A fitted model's guesses for materials that may not exist:

hexagonal CaCo2Ir3 (P6/mmm), V(Ca) (q = 0) center, Ca-rich by ML-DFT-r2SCAN → defect formation energy 4.21 eV
amorphous Se83Ti17 oxide by ML-DFT-r2SCAN (remark: a learned potential made the glass) → formation energy -1.66 eV/atom
TiGa3 on a Ga2AsSb(001) substrate by ML-r2SCAN with HSE06 band edges (remark: this method failed a lab check) → electron barrier 0.12 eV
Si0.1875Ge0.6875Sn0.125/GaP0.1875Sb0.8125 on Ge(110) by ML-HSE06+SOC (remark: this method failed a lab check) → electron barrier from the first layer into the second 0.12 eV
crystalline HfPd/amorphous ZrO2 stack, with 4.5 O/nm² at the interface by ML-DFT-r2SCAN (remark: a learned potential made the glass; this method failed a lab check) → effective work function 3.61 eV
triclinic In4OW2 (P1) by ML-r2SCAN+rVV10 → energy of formation -0.33 eV per atom
orthorhombic Ac8Al7O48ScTe8 (Pnnm) by ML-DFT-r2SCAN → shear modulus 72 GPa
CrTiN2 (I41/amd), (001) surface by ML-DFT-r2SCAN → work function 3.14 eV